ML-r2SCAN predicts that the calcium strontium zirconium oxide CaSr3Zr4O12 in P1, #1 has a predicted band gap E_g of 4.27 eV.

ML-HSE06 with spin–orbit coupling predicts that a GaSb0.5As0.5/Ga0.0625In0.9375P heterostructure, (001) orientation, at the in-plane lattice constant of InP (remark: this method failed a lab check) has a conduction band step from GaAs0.5Sb0.5 to In0.9375Ga0.0625P of -0.16 eV.

ML-r²SCAN+rVV10 gives a-(Ta2O5)0.68(Ga2O3)0.262(ZnO)0.058 (remark: a learned potential made the glass) a formation energy of -2.78 eV per atom.

ML-optB86b-vdW predicts that PoSe3 in P21/m, #11 has a formation energy per atom of 0.05 eV per atom.

ML-r2SCAN predicts that Ti8Ir3Os3Ru2 intermetallic in P4/mmm, #123 has a predicted band gap E_g of 0.00 eV.

ML-r2SCAN gives Ca3YbAg8Rh4Pb15 in I4/mmm a compression modulus of 64 GPa.

ML-r2SCAN gives Ag2HfSiO5 in Pm a compression modulus of 115 GPa.

ML-r²SCAN with HSE06's shift predicts that a-(Al2O3)0.379(ZnO)0.621 (remark: a learned potential made the glass; this method failed a lab check) has a predicted Tauc band gap of 3.69 eV.

ML-r²SCAN+rVV10 predicts that amorphous La84Ti9Hf7 oxide (remark: a learned potential made the glass) has an E of 84 GPa.

ML-HSE06 predicts that a (1 0 0) slab of rubidium tungsten chloride Rb2WCl6 in C2/m, #12 (from the bulk band edges) has a valence band maximum below the vacuum level of 5.83 eV.

ML-HSE06 with spin–orbit coupling gives an InP0.3125As0.6875/In0.25Al0.75As0.375Sb0.625 heterostructure, (001) orientation, at the in-plane lattice constant of In0.55Ga0.45As (remark: this method failed a lab check) a valence band step from In0.25Al0.75As0.375Sb0.625 to InAs0.6875P0.3125 of -0.35 eV.

ML-r2SCAN predicts that non-crystalline TiAlSiTaOx (Ti:Al:Si:Ta = 33:30:20:17) (remark: a learned potential made the glass) has a predicted E_g including tail states of 3.13 eV.

ML-r²SCAN with hybrid band edges gives the a-Sc0.7Lu0.3O1.5/InGaAs2 heterojunction (remark: a learned potential made the glass; this method failed a lab check) a conduction band step from InGaAs2 to Sc0.7Lu0.3O1.5 of 2.83 eV.

ML-r2SCAN predicts that boron phosphide (BP) in F-43m, #216 has an orientation-averaged linear expansion coefficient α(300 K) of 3.1 ppm/°C.

ML-r²SCAN and HSE06 gives Cu4O10Se3 in P-1, #2 a low-frequency dielectric constant of 7.0.

ML-r2SCAN predicts that Sb5Pt6Ga in I4/mmm has a shear elastic modulus of 33.4 GPa.